ML-r2SCAN meta-GGA gives MgPtC$_{4}$N$_{4}$ (P4$_{2}$/mcm, #132) an elastic constant (C12) of 33 GPa.
ML-r2SCAN meta-GGA predicts that La5Sb4Te (Immm) has a Debye temperature of 232 K.
ML-r2SCAN meta-GGA gives Cu$_{2}$CaEuP$_{2}$ (P$\bar{3}$m1, #164) an absorption of a small sphere in water (700 to 1350 nm) of 3.23 μm²/μm³.
ML-r2SCAN meta-GGA gives ZnMg$_{3}$La (P2$_{1}$/m, #11) a longitudinal sound speed of 4.25 km/s.